Surrogate-model predictions

## ZrRh$_{3}$(110) (Pm$\bar{3}$m) covered by CuAu$_{3}$(110) (Pm$\bar{3}$m)
ML-predicted r²SCAN+rVV10 results
interfacial work of separation: 4.2 J/m2

## W$_{5}$Si$_{3}$(100) (I4/mcm) covered by MgAu(110) (Pm$\bar{3}$m)
ML-predicted r²SCAN+rVV10 results
interfacial work of separation: 2.02 J/m2